Machine-learning estimates for real and hypothetical materials.

ML-r2SCAN+rVV10 gives Ag1 Au1 In2 Se2 Te2 [C2] a hole density-of-states effective mass of 0.90 m₀. ML-r2SCAN+rVV10 predicts that Ge2 Na2 S6 U1 [C2/m] has an electron DOS effective mass of 16.8 m₀. ML-r2SCAN+rVV10 shifted to the HSE06 gap predicts that C2H6PONSCl2 [P-1] has an ideal solar conversion efficiency of a 0.5 micron thick PV cell without phonon-assisted absorption of 0.0 %. ML-r2SCAN + spin-orbit coupling predicts that C<sub>3</sub>H<sub>5</sub>F<sub>5</sub>O<sub>2</sub>S [P2<sub>1</sub>/c] has a k-linear conduction-band spin-splitting coefficient of 0.0000 eV Å. ML-r2SCAN shifted to the HSE06 gap predicts that Al2 S5 Zn2 [I-4m2] has an ideal solar conversion efficiency of a 0.5 micron thick PV cell without phonon-assisted absorption of 0.2 %. ML-HSE06 + spin-orbit coupling predicts that the junction between Al<sub>0.3125</sub>Ga<sub>0.6875</sub>As<sub>0.5625</sub>P<sub>0.4375</sub> and Al<sub>0.5625</sub>Ga<sub>0.4375</sub>As<sub>0.5</sub>Sb<sub>0.5</sub> on a (001) GaAs substrate has a predicted bandgap of Al<sub>0.5625</sub>Ga<sub>0.4375</sub>As<sub>0.5</sub>Sb<sub>0.5</sub> of 1.13 eV. ML-r2SCAN shifted to the HSE06 gap gives Ca1 Cu1 Ga1 La1 O5 [Cm] a refractive index at a wavelength of 589 nm of 2.15. ML-r²SCAN predicts that Au4 Ba2 Cu1 Sn3 [P-4m2] has an energy of cohesion of 3.71 eV per atom. ML-r2SCAN+U gives CoW3(AsO4)6 [R3] a site magnetic moment (max.) of 2.71 Bohr magnetons. ML-r2SCAN+rVV10 shifted to the HSE06 gap gives Ca1 La2 Te4 [Cmcm] a long-wavelength refractive index of 2.76. ML-r2SCAN+rVV10 predicts that orthorhombic Bi<sub>2</sub>Al<sub>4</sub>O<sub>9</sub>(010) grown on orthorhombic OsP<sub>2</sub>(010), coincidence cell 2 has an interfacial dipole energy of -1.09 eV. ML-r2SCAN with HSE06 band edges predicts that a Ta-site vacancy (VTa) in ordered LiTa<sub>0.75</sub>Nb<sub>0.25</sub>O<sub>3</sub> [R3] (in the growth that favours it most) (remark: further charges may be stable) has a formation energy (charge -1, Fermi level at VBM) of 9.04 eV. ML-r²SCAN gives Cu3 Sc4 Zn1 [Pmmm] an atomic volume of 17.2 A^3/atom. ML-r2SCAN + spin-orbit coupling gives Mg4 N4 Th1 [P2/c] a valence-band spin splitting of 0.00 meV. ML-r2SCAN+rVV10 predicts that ordered CdS<sub>0.25</sub>Se<sub>0.75</sub> [R3m] (at 300 K) has a thermal diffusivity due to phonons of 3.70 mm²/s. ML-r2SCAN+rVV10 predicts that Sb(0001) on HfSi2(111) (C49 structure) (remark: this method failed a lab check) has a metal–substrate work of adhesion W<sub>a</sub> (not exceeding 2σ_metal) of 0.61 J/m^2.